Surrogate-model predictions

crystal & theory & remark & result \\
\hline
LaGaO3 (100) [Pnma]/Li2O (111) [Fm-3m] & ML-r2SCAN+rVV10 & - & work of separation per unit area 0.7 J/m² \\
Cd (0001) bonded to SrO (110) & ML-r2SCAN+rVV10 & this method failed a lab check: a work of adhesion's change between two substrates & interface separation energy 1.1 J/m² \\
Co (111) [Fm-3m]/ZnO (0001)B [P63mc] & ML-r2SCAN+rVV10 & this method failed a lab check: work of separation & work of separation per unit area 2.1 J/m² \\
PrCd (111) [Pm-3m]/Al2TiO5 (010) [Cmcm] & ML-r2SCAN+rVV10 & this method failed a lab check: work of separation & work of separation per unit area 1.3 J/m² \\